Surrogate-model predictions

Compound & Functional & W_sep [J m⁻²] \\
\hline
ZrMo2(111)/Cu3Ge(100) junction & surrogate r2SCAN+rVV10 & 3.8 \\